Compound  Space group  Case  Functional  Result
Dy2Au2Sn  P42/mnm  -  ML-r2SCAN  modulus of rigidity 38.7 GPa
AlFe<sub>2</sub>Ge<sub>2</sub>  #116  neutral germanium monovacancy, Ge-rich  ML-r2SCAN  formation energy E<sub>f</sub> 0.94 eV